crystal  space group  theory  result
Ir6Sn5P2  P-62m  ML-r²SCAN  average linear thermal expansivity at T = 300 K 9 ppm/K
Al2CrV8  Ama2, no. 40  ML-r²SCAN  average linear thermal expansivity at T = 300 K 9 ppm/K
CdGeP2  I-42d, no. 122  ML-r2SCAN+rVV10  average linear thermal expansivity at T = 300 K 6 ppm/K
GeO6Ti2  P42/mnm, no. 136  ML-r2SCAN, quasi-harmonic to first order  direction-averaged linear expansion coefficient αL(300 K) computed with the r2SCAN functional 7 ppm/K